Estimates, from a fitted model

# ML-estimated average atomic volume [Å³]; ML-estimated thermal conductivity k [W/(cm K)]
K2HgGeTe4 (space group I-4): 33.2, 0.0055
Mg1.25Ni0.75SiO4: 9.85, 0.051
Pt17S15: 18.04, 0.204
AgBH11C4IO2: 11.38, 0.0117
Y0.96Nd0.04CuMo2O8 (space group Pbca): 15.20, 0.0210
KAs3PbS6: 25.0, 0.0066
BaSiH2O4: 12.06, 0.0193
Ag3InSe3: 23.8, 0.00300
LaCo9Ge8As4O18: 13.95, 0.0380
Sm2SF4: 14.94, 0.0218
Zn2GeAu: 16.58, 0.362
Rh2MgH4: 8.56, 0.204
Ce0.09Zr1.91Sb: 22.6, 0.0444
SrCu3Zr4O12: 11.52, 0.0319
YbAlCu4: 14.91, 0.372
MoNiSi: 12.62, 0.087
SrPtF6: 14.33, 0.0112
Na4H12NiFe2O8Br8: 15.52, 0.0153
Cu2TeS3: 19.85, 0.0180
CsGd0.85Y0.15CdSe3: 31.5, 0.0074
VNi: 12.13, 0.369
Ge5H3Te: 20.5, 0.0290
ZnMg2Bi2: 27.3, 0.0191
Ce1.6Eu0.4BiO2: 21.9, 0.0442